Estimated by a model fitted to DFT

* CaF2 (Fm-3m), As on Ca's site next to O on F's site: estimated hybrid DFT (HSE06) (remark: shallow levels aren't counted) transition level above valence band (+2/+1) 3.18 eV
* 2H-molybdenum(IV) sulfide (P63/mmc), Ba_{Mo}-V_{Mo} pair: ML-predicted hybrid DFT (HSE06) (remark: shallow levels aren't counted) transition level above valence band (0/-1) 0.49 eV
* ZnO (zinc(II) oxide), pair made of Te substituting for O and an interstitial vanadium atom: estimated hybrid DFT (HSE06) (remark: shallow levels aren't counted) transition level below conduction band (+3/+2) 1.3 eV
* monoclinic hafnium dioxide, Sr_{Hf}-Be_{i} pair: surrogate hybrid DFT (HSE06) binding energy (positive if they attract) (Sr_Hf(-2) + Be_i(+2) → Sr_Hf–Be_i(0)) 1.34 eV
* wurtzite AlN (P63mc), Be on Al's site next to W on Al's site: surrogate hybrid DFT (HSE06) binding energy (positive if they attract) (Fermi level at the valence band's top) 0.62 eV
* TiN (titanium mononitride), diffusion of the Y_{N}-V_{N} complex: ML-DFT (r2SCAN) migration barrier 3.88 eV
* CdTe (F-43m), B migration by the interstitial mechanism, zinc-blende, charge -1: ML-estimated DFT (r2SCAN) migration barrier 0.77 eV
* alpha-Al2O3 (R-3c), S on O's site next to Ti on Al's site: ML-hybrid DFT (HSE06) binding energy (positive if they attract) (S_O(+4) + Ti_Al(+1) → S_O–Ti_Al(+5)) -1.22 eV
* β-Ga2O3 (C2/m), vacancy of Ga next to interstitial Li: ML-estimated hybrid DFT (HSE06) binding energy (positive if they attract) (v_Ga(-3) + Li_i(+1) → v_Ga–Li_i(-2)) 2.84 eV
* HfZrO4 (HZO) (Pc), Sb_{Hf}-Cu_{i} pair, atomically ordered alloy: surrogate hybrid DFT (HSE06) binding energy (positive if they attract) (Sb_Hf(+1) + Cu_i(+2) → Sb_Hf–Cu_i(+3)) -0.25 eV
* ceria (cerium(IV) oxide) (Fm-3m), K_{Ce}-C_{i} pair: ML-hybrid DFT (HSE06) binding energy (positive if they attract) (between neutral defects) 5.98 eV
* ZrSiO4 (zirconium orthosilicate) (I41/amd), C_{O}-Mn_{i} pair: ML-estimated hybrid DFT (HSE06) binding energy (positive if they attract) (C_O(+6) + Mn_i(+2) → C_O–Mn_i(+8)) -2.06 eV
* 4H-silicon carbide, O_{C}-Ni_{i} pair: surrogate hybrid DFT (HSE06) (remark: shallow levels aren't counted) transition level below conduction band (0/-1) 0.21 eV
* h-BN (P63/mmc), Sc on B's site next to interstitial Cr: ML-estimated hybrid DFT (HSE06) binding energy (positive if they attract) (Sc_B(0) + Cr_i(0) → Sc_B–Cr_i(0)) 1.7 eV
* monoclinic zirconium oxide (P21/c), Cd_{Zr}-W_{Zr} pair: ML-hybrid DFT (HSE06) (remark: shallow levels aren't counted) transition level below conduction band (+2/+1) 4.47 eV
* Si (silicon), As_{Si}-Co_{i} pair: ML-predicted hybrid DFT (HSE06) binding energy (positive if they attract) (Fermi level at mid-gap) -0.51 eV
* diamond (carbon), Be_{C}-In_{C} pair: surrogate hybrid DFT (HSE06) (remark: shallow levels aren't counted) transition level above valence band (-1/-2) 5.01 eV
* bixbyite In2O3 (Ia-3), Mo on In's site next to P on O's site: ML-hybrid DFT (HSE06) (remark: shallow levels aren't counted) transition level below conduction band (+8/+7) 1.94 eV
* zinc-blende InP (F-43m), Cu on In's site next to Sb on In's site: surrogate hybrid DFT (HSE06) binding energy (positive if they attract) (Fermi level at the valence band's top) 0.5 eV
* CuAu-I ordered GaInAs2, Sc_{Ga}-Cr_{i} pair, atomically ordered alloy: ML-predicted hybrid DFT (HSE06) (remark: shallow levels aren't counted) transition level below conduction band (+2/+1) 0.5 eV
* InGaZnO4 (P2/m), B on In's site next to Zn on Ga's site, an ordered alloy: surrogate hybrid DFT (HSE06) (remark: shallow levels aren't counted) transition level above valence band (0/-1) 0.87 eV
* β-silicon nitride (P63/m), Zr_{Si}-Li_{i} pair: ML-estimated hybrid DFT (HSE06) (remark: shallow levels aren't counted) transition level above valence band (-2/-3) 5.63 eV
* zincblende boron arsenide, H_{i}-K_{i} pair: estimated hybrid DFT (HSE06) (remark: shallow levels aren't counted) transition level above valence band (+1/0) 0.29 eV
* alpha-quartz SiO2 (P3221), Ga on Si's site next to interstitial Fe: surrogate hybrid DFT (HSE06) (remark: shallow levels aren't counted) transition level above valence band (+1/0) 3 eV
* GaN (gallium(III) nitride), O_{N}-Ga_{i} pair: ML-predicted hybrid DFT (HSE06) binding energy (positive if they attract) (between neutral defects) 0.82 eV
* tetragonal stannous oxide, interstitial C (C_{i}) diffusion, charge state 0: estimated hybrid DFT (HSE06) migration barrier 1.4 eV
* zircon-type hafnium orthosilicate, Be_{Si}-V_{Si} pair: ML-hybrid DFT (HSE06) binding energy (positive if they attract) (between neutral defects) 1.4 eV
* bixbyite yttrium(III) oxide, Ca_{Y}-Fe_{Y} pair: ML-estimated hybrid DFT (HSE06) binding energy (positive if they attract) (Ca_Y(0) + Fe_Y(+2) → Ca_Y–Fe_Y(+2)) 0.45 eV
* zincblende SiGe, As_{Si}-Bi_{Ge} pair, atomically ordered alloy: ML-estimated hybrid DFT (HSE06) binding energy (positive if they attract) (Fermi level at the conduction band's bottom) 0.37 eV
* ZnS (F-43m), Sn migration by the vacancy mechanism, zinc-blende, on Zn's site, paired with a vacancy of Zn, charge 0: estimated DFT (r2SCAN) migration barrier 1.64 eV
* ZnSe (zinc(II) selenide), In_{Zn}-S_{Se} pair: estimated hybrid DFT (HSE06) binding energy (positive if they attract) (In_Zn(+1) + S_Se(0) → In_Zn–S_Se(+1)) 0.11 eV
* zinc-blende GaP (F-43m), Hf on Ga's site next to Zr on Ga's site: estimated hybrid DFT (HSE06) binding energy (positive if they attract) (Hf_Ga(+1) + Zr_Ga(0) → Hf_Ga–Zr_Ga(+1)) 0.16 eV